# Approximate values from a learned model (not simulated directly)

compound & space group & theory & negative of the ratio of the real to the imaginary part of the permittivity at 633 nm \\
\hline
CeMoN2 & P4/mmm & ML-r²SCAN & 0.19 \\
Sr$_{2}$YHf$_{4}$Sn$_{3}$ & P$\bar{4}$m2 & ML-r²SCAN & 0.02 \\